Properties predicted by machine learning:

At the ML-r2SCAN with HSE06 band edges level, V on Bi's site in Sr4BiNTe (I4mm) (remark: further charges may be stable) shows an E(1+/0) - E_VBM of 0.59 eV. At the ML-r²SCAN level, the ScPtGe₂ (001) surface (Immm) shows an E_vac − EF of 3.38 eV. According to ML-r2SCAN+rVV10, a niobium(110)/lanthanum oxyorthosilicate (−101) stack (remark: this method failed a lab check) has an ideal work of separation of 1.43 J/m2. According to ML-r²SCAN, Ca₂ScGaSe₅ (P2) has a conduction-band effective mass of 0.54 m0. According to ML-r2SCAN+rVV10 with HSE06 band edges, the point defect Li(Mg) in MgGeTe₂ (R-3m) (at the chemical potential limit most favorable to the defect) (remark: further charges may be stable) has a ΔHf (EF = E_VBM + Eg/2) of -0.45 eV. According to ML-r²SCAN, the La₃ZnCrS₇ (100) surface (P2₁) has a surface energy of 0.74 J/m2. According to ML-r²SCAN, (Li,Rb)Ox-inserted amorphous SiO₂/HfO₂ (inserted cations: 50% Li, 50% Rb) (remark: a learned potential made the glass; this method failed a lab check; the HfO2 is largely crystalline) has a gate threshold voltage shift of -1.609 V. According to ML-r²SCAN, Sr₈Zr₇WO₂₄ (P-1) has a ΔHf of -3.46 eV per atom.